Machine-learning estimates, not calculations

Crystal, Space group, Case, Functional, Remark, Result
monoclinic HfO2, -, F-on-O substitution in the first coordination shell of As occupying one O site, ML-HSE06, -, binding energy of the pair in charge state +2 0.17 eV
4H-SiC, P63mc, complex of substitutional Cd on the C sublattice and Sn on the C site, estimated HSE06, -, binding energy of the +2 complex 0.83 eV
α-Al2O3, -, "indium in place of one aluminum atom next to an extra, interstitial carbon atom", estimated HSE06, shallow levels aren't counted, 0/-1 level below the conduction band minimum 3.07 eV